## F5MgMo [C2/c]
ML-r2SCAN+U and HSE06 results
ε∞: 2.17

## NbRuSb [F-43m], interstitial lithium
ML-HSE06 results
remark: further charges may be stable
E(1+/0) - E_VBM: 0.98 eV